Machine-learning estimates for real and hypothetical materials (not calculations).

Crystal  Functional  Remark  Result
amorphous Sb17In10Te61Se12  ML-r2SCAN+D3  a learned potential made the glass  predicted bandgap without tail states 1.0 eV
amorphous La67Ti26Si7 oxide  ML-r²SCAN  a learned potential made the glass  predicted bandgap energy with band tails included 3.7 eV
a-Al<sub>0.54</sub>Ge<sub>0.46</sub>O<sub>1.113</sub>N<sub>0.412</sub>  ML-HSE06  a learned potential made the glass  predicted bandgap energy with band tails included 3.8 eV
amorphous Si64Al32La4 oxynitride with 33% N  ML-HSE06  a learned potential made the glass  predicted bandgap energy with band tails included 4.5 eV
amorphous Al50Si40Ti10 oxide  ML-HSE06  a learned potential made the glass  predicted bandgap energy with band tails included 4.5 eV
a-Si<sub>0.88</sub>Al<sub>0.07</sub>La<sub>0.05</sub>O<sub>1.363</sub>N<sub>0.385</sub>  ML-HSE06  a learned potential made the glass  predicted bandgap energy with band tails included 4.7 eV
a-Si<sub>0.84</sub>Y<sub>0.16</sub>O<sub>1.672</sub>N<sub>0.165</sub>  ML-HSE06  a learned potential made the glass  predicted bandgap energy with band tails included 5.1 eV
amorphous 83.7SiO<sub>2</sub>–16.3La<sub>2</sub>O<sub>3</sub> (mol%)  ML-r²SCAN  a learned potential made the glass  predicted bandgap energy with band tails included 4.5 eV
a-Ta<sub>0.49</sub>Si<sub>0.45</sub>Y<sub>0.06</sub>O<sub>1.584</sub>N<sub>0.421</sub>  ML-r²SCAN  a learned potential made the glass  predicted bandgap energy with band tails included 2.7 eV
a-Al<sub>0.53</sub>Si<sub>0.33</sub>Ta<sub>0.1</sub>Sr<sub>0.04</sub>O<sub>1.269</sub>N<sub>0.317</sub>  ML-r²SCAN  a learned potential made the glass  predicted bandgap energy with band tails included 3.2 eV
a-Ge<sub>34</sub>Al<sub>4</sub>Se<sub>62</sub>  ML-HSE06  a learned potential made the glass  predicted bandgap without tail states 2.2 eV
amorphous Y44Al44S12 oxide  ML-HSE06  a learned potential made the glass  predicted bandgap energy with band tails included 5.4 eV
amorphous Si64Ta36 oxide  ML-HSE06  a learned potential made the glass  predicted bandgap energy with band tails included 5.2 eV
amorphous 47.3SiO<sub>2</sub>–18.3Y<sub>2</sub>O<sub>3</sub>–34.3SrO (mol%)  ML-r²SCAN  a learned potential made the glass  predicted bandgap energy with band tails included 4.3 eV
amorphous Ti58Sb30La12 oxide  ML-r²SCAN  a learned potential made the glass  predicted bandgap energy with band tails included 2.9 eV
a-As<sub>10</sub>Bi<sub>6</sub>Si<sub>16</sub>Se<sub>27</sub>S<sub>41</sub>  ML-r2SCAN+D3  a learned potential made the glass  predicted bandgap without tail states 2.1 eV
a-Si<sub>0.61</sub>Sr<sub>0.39</sub>O<sub>0.839</sub>N<sub>0.514</sub>  ML-HSE06  a learned potential made the glass  predicted bandgap energy with band tails included 4.0 eV
amorphous As61Al39 oxynitride with 29% N  ML-r²SCAN  a learned potential made the glass  predicted bandgap energy with band tails included 2.7 eV
a-Ge<sub>18</sub>Si<sub>82</sub>  ML-r2SCAN+D3  a learned potential made the glass  predicted bandgap without tail states 1.7 eV
a-As<sub>42</sub>Ga<sub>20</sub>Se<sub>17</sub>Te<sub>21</sub>  ML-HSE06  a learned potential made the glass  predicted bandgap without tail states 1.7 eV
a-As<sub>41</sub>Se<sub>59</sub>  ML-r2SCAN+D3  a learned potential made the glass  predicted bandgap without tail states 1.7 eV
amorphous Al72Pd22Ti6 oxynitride with 32% N  ML-r²SCAN  a learned potential made the glass  predicted bandgap energy with band tails included 2.1 eV
a-Si<sub>20</sub>Ge<sub>19</sub>Se<sub>61</sub>  ML-r2SCAN+D3  a learned potential made the glass  predicted bandgap without tail states 2.0 eV
amorphous 41.3Al<sub>2</sub>O<sub>3</sub>–33Y<sub>2</sub>O<sub>3</sub>–9.2La<sub>2</sub>O<sub>3</sub>–16.5SiO<sub>2</sub> (mol%)  ML-r²SCAN  a learned potential made the glass  predicted bandgap energy with band tails included 4.3 eV
amorphous As35Se65  ML-r2SCAN+D3  a learned potential made the glass  predicted bandgap without tail states 1.7 eV
a-Sr<sub>0.59</sub>Si<sub>0.29</sub>Ta<sub>0.12</sub>O<sub>0.813</sub>N<sub>0.438</sub>  ML-r²SCAN  a learned potential made the glass  predicted bandgap energy with band tails included 2.6 eV
a-As<sub>60</sub>S<sub>40</sub>  ML-r2SCAN+D3  a learned potential made the glass  predicted bandgap without tail states 1.7 eV
amorphous Si88Mg12 oxide  ML-HSE06  a learned potential made the glass  predicted bandgap energy with band tails included 5.8 eV
amorphous 30.7La<sub>2</sub>O<sub>3</sub>–45.7SiO<sub>2</sub>–12.1Ta<sub>2</sub>O<sub>5</sub>–11.4TiO<sub>2</sub> (mol%)  ML-r²SCAN  a learned potential made the glass  predicted bandgap energy with band tails included 3.8 eV
a-Mg<sub>0.66</sub>Si<sub>0.34</sub>O<sub>0.67</sub>N<sub>0.447</sub>  ML-HSE06  a learned potential made the glass  predicted bandgap energy with band tails included 3.7 eV
amorphous S81La13Co6 oxide  ML-HSE06  a learned potential made the glass  predicted bandgap energy with band tails included 5.1 eV
amorphous 88SiO<sub>2</sub>–12TiO<sub>2</sub> (mol%)  ML-r²SCAN  a learned potential made the glass  predicted bandgap energy with band tails included 4.0 eV